Rough figures, taken from calculations and perturbed at random

Q: What does approximate HSE give for the ($\mathrm{B_{Si}}$ + $\mathrm{H_{i}}$) complex in zinc-blende SiGe (F-43m) (ordered mixed crystal) (remark: B_Si–H_i(0) can rearrange into a lower defect; B_Si(-1) can rearrange into a lower defect)?
A: The pairing energy for neutral defects (positive = bound) is 1.54 eV.

Q: What does approximate HSE give for Cl on O's site next to Cl on O's site in Cu2O (Pn-3m)?
A: The acceptor ionization energy (0/-1) is 1.21 eV.

Task: estimate the approximate HSE result for the ($\mathrm{Be_{Ga}}$ + $\mathrm{Te_{As}}$) complex in cubic GaAs.
Answer: pairing energy for E$_{F}$ = E$_{v}$ + E$_{g}$/2 (positive = bound) 0.62 eV

Q: What does approximate HSE give for Ca on Al's site next to a vacancy of N in wurtzite AlN (P63mc)?
A: The pairing energy for p-type limit, E$_{F}$ = E$_{v}$ (positive = bound) is 1.57 eV.

Task: estimate the approximate HSE result for N on O's site next to O on N's site in Si2N2O (Cmc21).
Answer: transition level ε(0/-2) measured from the VBM 4.66 eV

Q: What does approximate HSE give for F on C's site next to Mg on Si's site in 4H-SiC (P63mc)?
A: The transition level ε(+1/-1) measured from the VBM is 1.69 eV.

Task: estimate the approximate HSE result for the ($\mathrm{Au_{Si}}$ + $\mathrm{Si_{i}}$) complex in diamond cubic Si (Fd-3m) (remark: Au_Si–Si_i(+1) has rearranged away from the named sites).
Answer: pairing energy for $\mathrm{Au_{Si}}$′ + $\mathrm{Si_{i}}^{••}$ → ($\mathrm{Au_{Si}}$–$\mathrm{Si_{i}}$)$^{•}$ (positive = bound) 3.59 eV

Q: What does approximate HSE give for the ($\mathrm{V_{Be}}$ + $\mathrm{V_{Be}}$) complex in bromellite (BeO) (remark: v_Be–v_Be can rearrange into a lower defect)?
A: The pairing energy for $\mathrm{V_{Be}}^{×}$ + $\mathrm{V_{Be}}^{×}$ → ($\mathrm{V_{Be}}$–$\mathrm{V_{Be}}$)$^{×}$ (positive = bound) is 0.88 eV.